Estimates, from a fitted model

For each compound: ML-estimated static permittivity; ML-estimated thermal conductivity [W/m·K]; ML-estimated atomic volume Ω [Å³]
orthorhombic BaNaO4P (Cmcm) | 10.2 1.8 14.00
CsK2GaSb2 | 11.6 0.73 38.5
SrCu3Mn4O12 | 23.2 4.3 9.63
YSiO3 | 9.9 6.4 12.74
Sr3LaErHf2O10 | 23.9 2.0 14.87
Ba4CaNb4O15 | 48.7 1.2 14.05
Ti0.25Ce0.005Zr0.245Hf0.25Sn0.25O2 | 28.0 2.9 11.51
H8C5Te2 | 4.66 3.3 12.62